Machine-learned estimates follow: all values approximate what the named method would give, and none is a calculation or measurement. Some random noise has been added.

The value we adopt for the ML-predicted HSE06 association energy for neutral defects (energy released on pairing) of an In vacancy next to a Cl substitutional on As (VIn–ClAs) in CuAu-type InGaAs2 (ordered alloy) is 2.0 eV.
This section concerns Ge-site In adjacent to a Zr interstitial in α-quartz GeO2, whose binding energy Eb (energy cost of separating the pair) for neutral pair from neutral constituents in ML-predicted HSE06 is 5.5 eV.
In the ML-predicted HSE06 description of the complex formed by a strontium-on-lanthanum substitution and a platinum-on-lanthanum substitution in hexagonal La2O3 (P-3m1, no. 164), the binding energy of the complex (neutral defects, energy cost of separating the pair) is 0.3 eV.
Q: What is the ML-predicted HSE06 pair binding energy for neutral defects (energy cost of separating the pair) for As on Ti's site next to Bi on Ti's site in anatase TiO2 (I41/amd)? A: 1.1 eV.
According to ML-predicted HSE06, the association energy (positive means attraction) for neutral defects for P<sub>S</sub>–Re<sub>W</sub> in 2H-tungsten disulfide equals about 0.8 eV.
The value we adopt for the ML-predicted HSE06 binding energy Eb (neutral defects, positive means attraction) of sodium substituting for cerium complexed with silver substituting for cerium in ceria (CeO₂) is about -0.13 eV.
Evaluating the pair binding energy for neutral pair from neutral constituents (isolated defects minus complex) for a Cd–Si defect pair (Cd_Hf–Si_O) in HZO (HfZrO₄) (Pc, #7, ordered mixed crystal) with ML-predicted HSE06 gives 3.7 eV.
[ML-predicted HSE06] The binding energy of the complex (neutral defects, energy released on pairing) for Cu on Ga's site next to interstitial Pt in zinc-blende GaAs (F-43m) is about 1.3 eV.
Evaluating the E$_{b}$ (neutral defects, energy cost of separating the pair) for the complex formed by B incorporated on the Zn sublattice and the Li interstitial in zinc oxide (ZnO) with ML-predicted HSE06 gives 0.82 eV.
When the C-W pair (C_i–W_i) in zinc-blende ZnS is treated with ML-predicted HSE06, the association energy (neutral pair from neutral constituents, > 0 is attractive) is about 4.94 eV.
For reference, the ML-predicted HSE06 binding energy of the complex (neutral defects, positive if bound) for Li incorporated on the Zn sublattice adjacent to interstitial Cr in zinc selenide is about 2.99 eV.
Within the ML-predicted HSE06 approximation, the pair binding energy (energy cost of separating the pair) for neutral defects for the N-Ru pair (NO–RuAl) in alpha-Al2O3 (R-3c) takes the value 1.23 eV.
